Task: estimate the ML-r²SCAN+rVV10 result for amorphous Te84Zn13Ge3 oxide (remark: a learned potential made the glass).
Answer: tensile modulus 46.1 GPa

Q: What does ML-r²SCAN+rVV10 give for non-crystalline (SiO2)0.532(Na2O)0.237(Al2O3)0.201(TiO2)0.029 (remark: a learned potential made the glass)?
A: The tensile modulus is 63 GPa.

Task: estimate the ML-r²SCAN+rVV10 result for amorphous Ta63Mo37 oxynitride with 63% N (remark: a learned potential made the glass).
Answer: tensile modulus 143 GPa

Task: estimate the ML-r²SCAN+rVV10 result for non-crystalline (Nb2O5)0.652(TiO2)0.261(Ta2O5)0.087 (remark: a learned potential made the glass).
Answer: tensile modulus 74 GPa